Learned estimates of DFT results (not first-principles results).

Q: What does ML-r²SCAN give for C9H14Br2N4 (#11) (at 300 K)?
A: The κ_lat without phonon-isotope scattering is 1.0 W m-1 K-1.

Task: estimate the ML-r2SCAN+rVV10 with HSE06 band edges result for Al(001) deposited on Ti-ended CaTiO3(010) (orthorhombic perovskite type).
Answer: Schottky barrier Φn 0.2 eV